NdPt3Al2 [P6/mmm] was studied in ML-r2SCAN meta-GGA, where its compression modulus equals 165 GPa.
In0.625Al0.375As/In0.5625Al0.3125Ga0.125P on In0.125Ga0.875As(001) was studied in ML-HSE06+SOC (remark: this method failed a lab check), where its ΔE$_v$ (In$_{0.625}$Al$_{0.375}$As relative to In$_{0.5625}$Al$_{0.3125}$Ga$_{0.125}$P) equals 0.62 eV.
Within ML-r2SCAN meta-GGA, Ba$_2$Pt$_4$Mg$_3$Sb [#115] is found to have an estimated energy band gap of 0.00 eV.
Within ML-r2SCAN meta-GGA, Ni$_2$(PO$_4$)(OH) [#62] (remark: without LO-TO splitting) is found to have a highest-frequency Γ mode without LO–TO splitting of 3556 cm-1.
Within ML-r²SCAN+rVV10, NbTcTe [#216] is found to have a formation energy per atom of -0.26 eV/atom.
Within ML-r²SCAN, averaged at 300 K, over all directions, LiHgSbO$_4$ [#62] is found to have an avg. m$_h$* of 2.38 m0.
CaMg2Cl6·12H2O [R-3] was studied in ML-r²SCAN+rVV10, where its G equals 9.2 GPa.
PbInO(AsO$_4$) [#15] was studied in ML-HSE06 hybrid DFT, where its estimated energy band gap equals 4.11 eV.